Q: What does ML-r²SCAN with HSE06 band edges give for a Na vacancy in triclinic KNa₃SiO₄ (space group P1̄, No. 2) (remark: further charges may be stable)?
A: The transition level above valence band (+1/0) is 0.54 eV.

Task: estimate the ML-r²SCAN with HSE06 band edges result for a Si vacancy in orthorhombic ordered Si₀.₈₇₅Ge₀.₁₂₅O₂ (space group Pbcn, No. 60) (remark: further charges may be stable).
Answer: transition level above valence band (+1/0) 1.46 eV

Q: What does ML-DFT-HSE06 give for S vacancy in PbIn2S4 (space group C2/m) (remark: further charges may be stable)?
A: The transition level above valence band (+1/0) is 1.20 eV.

Task: estimate the ML-r²SCAN with HSE06 band edges result for a Cl dopant on an O site in monoclinic NaErO₂ (space group C2/c, No. 15) (remark: further charges may be stable; 4f levels left out).
Answer: transition level above valence band (+1/0) 5.62 eV

Task: estimate the ML-DFT-HSE06 result for a Se dopant on an As site in tetragonal arsenic pentoxide (remark: further charges may be stable).
Answer: transition level above valence band (+1/0) 2.94 eV

Q: What does ML-DFT-HSE06 give for a Cl dopant on a S site in rhombohedral KTaS₂ (space group R3m, No. 160) (remark: further charges may be stable)?
A: The transition level above valence band (+1/0) is 1.09 eV.

Q: What does ML-r²SCAN with HSE06 band edges give for a Tl vacancy in tetragonal thallium gallium diselenide (TlGaSe₂) (space group I4/mcm, No. 140) (remark: further charges may be stable)?
A: The transition level above valence band (+1/0) is 0.01 eV.

Task: estimate the ML-DFT-HSE06 result for interstitial H in BaSO4 (space group I-4) (remark: further charges may be stable).
Answer: transition level above valence band (+1/0) 4.40 eV

Task: estimate the ML-DD-RSH-CAM result for Zr on Fe's site in CuNi3Fe5Cr3O16 (space group Cm) (remark: further charges may be stable).
Answer: transition level above valence band (+1/0) 2.84 eV

Q: What does ML-r²SCAN with HSE06 band edges give for a C interstitial in trigonal germanium carbide (GeC) (space group P3m1, No. 156) (remark: further charges may be stable)?
A: The transition level above valence band (+1/0) is 1.27 eV.

Q: What does ML-DD-RSH-CAM give for interstitial F in Na3InF6 (space group P21/c) (remark: further charges may be stable)?
A: The transition level above valence band (+1/0) is 3.31 eV.

Q: What does ML-r²SCAN with HSE06 band edges give for a Br dopant on an O site in monoclinic lithium hexatitanate (Li₂Ti₆O₁₃) (space group C2/m, No. 12) (remark: further charges may be stable)?
A: The transition level above valence band (+1/0) is 3.94 eV.

Q: What does ML-DFT-HSE06 give for a F dopant on an O site in tetragonal SnTiO₄ (space group I4₁md, No. 109) (remark: further charges may be stable)?
A: The transition level above valence band (+1/0) is 3.19 eV.

Task: estimate the ML-r²SCAN+rVV10 with HSE06 band edges result for interstitial Ga in BiGa2AlS6 (space group Pm) (remark: further charges may be stable).
Answer: transition level above valence band (+1/0) 2.39 eV

Q: What does ML-DFT-HSE06 give for a Te dopant on a S site in defect-spinel aluminum sulfide (remark: further charges may be stable)?
A: The transition level above valence band (+1/0) is 0.51 eV.

Q: What does ML-DD-RSH-CAM give for a Sm dopant on a Mg site in monoclinic Mg₅ZnO₆ (space group C2/m, No. 12) (remark: further charges may be stable; 4f levels left out)?
A: The transition level above valence band (+1/0) is 7.00 eV.

Task: estimate the ML-DFT-HSE06 result for V on Ni's site in Lu2AmV3Ni3O15 (space group P-1) (remark: further charges may be stable).
Answer: transition level above valence band (+1/0) 1.99 eV

Q: What does ML-DD-RSH-CAM give for a Sn dopant on an In site in monoclinic Cs₂Ca₁₄HfIn₁₄O₃₉ (space group C2/m, No. 12) (remark: further charges may be stable)?
A: The transition level above valence band (+1/0) is 4.64 eV.

Task: estimate the ML-r²SCAN+rVV10 with HSE06 band edges result for a Si dopant on an Al site in monoclinic Cu₂Al₂Te₃S (space group C2, No. 5) (remark: further charges may be stable).
Answer: transition level above valence band (+1/0) 1.36 eV

Q: What does ML-r²SCAN with HSE06 band edges give for a Si-on-Zn antisite in tetragonal zinc silicon phosphide (ZnSiP₂) (space group I4̄2d, No. 122) (remark: further charges may be stable)?
A: The transition level above valence band (+1/0) is 1.73 eV.

Task: estimate the ML-DD-RSH-CAM result for an O vacancy in baghdadite (Ca₃ZrSi₂O₉) (remark: further charges may be stable).
Answer: transition level above valence band (+1/0) 6.14 eV

Q: What does ML-r²SCAN with HSE06 band edges give for a Sb dopant on a Ge site in cubic TiPtGe (space group F4̄3m, No. 216) (remark: further charges may be stable)?
A: The transition level above valence band (+1/0) is 1.55 eV.

Task: estimate the ML-r²SCAN with HSE06 band edges result for F on O's site in CsHfScSnO5 (space group P21/c) (remark: further charges may be stable).
Answer: transition level above valence band (+1/0) 2.96 eV

Task: estimate the ML-DD-RSH-CAM result for a Hf dopant on a Zn site in monoclinic Ag₂ZnIn₂S₅ (space group Cm, No. 8) (remark: further charges may be stable).
Answer: transition level above valence band (+1/0) 1.51 eV

Q: What does ML-DD-RSH-CAM give for a Fe dopant on an Al site in tetragonal silver aluminum sulfide (AgAlS₂) (space group I4̄2d, No. 122) (remark: further charges may be stable)?
A: The transition level above valence band (+1/0) is 0.01 eV.

Q: What does ML-r²SCAN+rVV10 with HSE06 band edges give for a H dopant on a Sb site in orthorhombic Ca₂ZnSb₂ (space group Pnma, No. 62) (remark: further charges may be stable)?
A: The transition level above valence band (+1/0) is 0.07 eV.

Q: What does ML-r²SCAN with HSE06 band edges give for interstitial O in GaCo3O6 (space group F-43m) (remark: further charges may be stable)?
A: The transition level above valence band (+1/0) is 1.01 eV.

Q: What does ML-DFT-HSE06 give for a N dopant on a S site in tetragonal SrGaAlS₄ (space group P4/nbm, No. 125) (remark: further charges may be stable)?
A: The transition level above valence band (+1/0) is 0.82 eV.

Task: estimate the ML-r²SCAN with HSE06 band edges result for a Ba dopant on a P site in orthorhombic AlSiP₃ (space group Pnma, No. 62) (remark: further charges may be stable).
Answer: transition level above valence band (+1/0) 0.54 eV

Q: What does ML-DFT-HSE06 give for a Bi-on-In antisite in monoclinic Ba₂BiInO₆ (space group C2/m, No. 12) (remark: further charges may be stable)?
A: The transition level above valence band (+1/0) is 1.45 eV.

Q: What does ML-DD-RSH-CAM give for a S vacancy in tetragonal ThSTe (space group P4/nmm, No. 129) (remark: further charges may be stable)?
A: The transition level above valence band (+1/0) is 0.74 eV.

Q: What does ML-DFT-HSE06 give for a P interstitial in monoclinic P₂TeSe₂ (space group C2/m, No. 12) (remark: further charges may be stable)?
A: The transition level above valence band (+1/0) is 0.72 eV.